A fitted model's guesses for possibly hypothetical materials.

Task: estimate the ML-r²SCAN result for Zr5Al4Si6Ge3N2 (space group P4/mmm).
Answer: elastic constant C66 108.9 GPa